Properties predicted by machine learning for known or invented materials.

Calculations on Na2BaNb2O7 (#44) with ML-r2SCAN yield an electron effective mass m* of 0.76 m₀.
With ML-r²SCAN+rVV10, we obtain for LiVP2S8 (#139) an electron effective mass m* of 4.0 m₀.